| formula | symmetry | theory | CIELAB lightness |
|---|---|---|---|
| orthorhombic GaCaP2 | Pmma | ML-r2SCAN meta-GGA | 64.3 |
| rhombohedral Ge6OC | R-3 | ML-r2SCAN meta-GGA | 69.7 |
| Hf5MgSb3 | P63/mcm | ML-r2SCAN meta-GGA | 77.6 |
| hexagonal TiTaCPb | P-6m2 | ML-r2SCAN meta-GGA | 75.8 |
| tetragonal InGa3Pt3Rh2 | P4/mbm | ML-r2SCAN meta-GGA | 77.6 |
| orthorhombic Ni12CuIr5 | Immm | ML-r2SCAN meta-GGA | 86.7 |
| tetragonal YAuCu6 | P4/mmm | ML-r2SCAN meta-GGA | 80.7 |
| Sc3AsPd4Pt5 | P-3m1 | ML-r2SCAN meta-GGA | 77.7 |